Surrogate-model predictions

Fd-3m LaRu2(110) on P-3m1 Co2AlSi2(11-20) was studied in ML-r2SCAN+rVV10, where its W_sep equals 3.61 J/m².
Within ML-r2SCAN+rVV10, Ta₄AlC₃(0001) (P6₃/mmc) on top of RuSb₂(010) (Pnnm) (remark: this method failed a lab check: work of separation) is found to have a W_sep of 2.79 J/m².
P-31c Ti3O(0001) on Fm-3m Ag(111) was studied in ML-r2SCAN+rVV10, where its W_sep equals 3.55 J/m².
Within ML-r2SCAN+rVV10, CdF₂(111) (Fm3̄m) on top of Mg₄Nb₂O₉(0001) (P3̄c1) is found to have a W_sep of 0.98 J/m².
Within ML-r2SCAN+rVV10, Fd-3m Ca2Ta2O7(100) on I41/amd TiO2(112) is found to have a W_sep of 1.37 J/m².
Hf(0001) (P6₃/mmc) on top of NbAu₂(101̄1) (P6/mmm) was studied in ML-r2SCAN+rVV10, where its W_sep equals 4.27 J/m².
In(101) (I4/mmm) on top of Pb₂ZrTiO₆(100) (I4mm) [perovskite (110)] was studied in ML-r2SCAN+rVV10 (remark: this method failed a lab check: work of separation), where its W_sep equals 0.76 J/m².
Within ML-r2SCAN+rVV10, Tl(101̄0) (P6₃/mmc) on top of NiSi₂(110) (Fm3̄m) is found to have a W_sep of 1.06 J/m².
Sb(0001) (R3̄m) on top of Ti₆O(0001) (P3̄1c) was studied in ML-r2SCAN+rVV10, where its W_sep equals 1.94 J/m².
Within ML-r2SCAN+rVV10, BaZrO₃(100) (Pm3̄m) on top of BaCu₂O₂(001) (I4₁/amd) is found to have a W_sep of 2.42 J/m².
NdCd(100) (Pm3̄m) on top of SrCu₂O₂(101) (I4₁/amd) was studied in ML-r2SCAN+rVV10 (remark: this method failed a lab check: work of separation), where its W_sep equals 1.99 J/m².
Within ML-r2SCAN+rVV10, PdGe(011) (Pnma) on top of CrSb(0001) (P6₃/mmc) is found to have a W_sep of 1.78 J/m².